Estimates, from a fitted model

Columns: ML-estimated volume per atom V₀ [Å³]; ML-estimated Young modulus [gigapascals]; ML-estimated bulk modulus [GPa]; ML-estimated Hill shear modulus [GPa]
Dy₄InCo₂Sn₄, 23, 112, 80, 43.9
KAlGeSe₄, 29, 28.6, 19, 11.5
TiGaAgO₄, 12.4, 103, 120, 37.3